Estimates, from a fitted model

# ML-estimated room-temperature resistivity [μΩ cm]; ML-estimated thermal conductivity [W/mK]
europium iron nickel arsenide (EuFe0.77Ni1.23As2): 138 7.7
Sb0.9Rh0.1 (space group No. 166): 103 7.1
vanadium silicide (V0.8Si0.2): 95 16
Ge4Co3Y2: 57 15
gadolinium titanium germanide (GdTi2Ge2): 102 12
Li0.92Co0.08Si: 99 4.9
NbSiP: 116 15
lanthanum indium silicide (LaInSi): 57 2.5
intermetallic Cd2Hg (space group No. 62): 14.4 52
YbGe2 (ytterbium digermanide): 59 14
Sr2Sc3B2N3: 46.8 20
yttrium nickel sulfide (YNiS): 78 12
intermetallic HoPt: 25.5 31
yttrium gadolinium gold germanide (Y0.94Gd0.06Au2Ge2): 47.5 17
cerium aluminum silicide (CeAl0.99Si1.01): 71 3.7
Mo11Ge8: 149 9
intermetallic Pr6RhBi2: 188 1.9
Zr2SiO: 64 17
Mn6Si2Ge: 192 7.6
praseodymium gold germanide (PrAu3Ge): 45.6 17
intermetallic Mo2Ir: 47.8 20
Mn6N6Sc: 131 12
Ce3Pt23Si10.97Ge0.03: 86 10
Ti2SiC (space group P63/mmc): 25.9 38
intermetallic EuAu3: 27.3 28
copper telluride (Cu5Te3): 95 9
LuAl4B2Pt: 31.9 28
neodymium gadolinium antimonide (NdGd2Sb2): 128 5.8
C3Sb4W3 (space group No. 220): 85 16
TiSiSe: 60 18
GeIr3: 176 6.0
gadolinium nickel germanide (GdNi3Ge) (space group No. 99): 86 11